Estimates, from a fitted model

For Y3CoIrS7, the room-temperature ML-estimated band gap is 1.2 eV.

For Sr0.75Eu0.25VO2.9, the room-temperature ML-estimated band gap is 0.42 eV.

For cubic Al0.08C0.92 (Fd-3m), the room-temperature ML-estimated band gap is 3.4 eV.

For Gd3In0.05Ga4.95O12, the room-temperature ML-estimated band gap is 4.9 eV.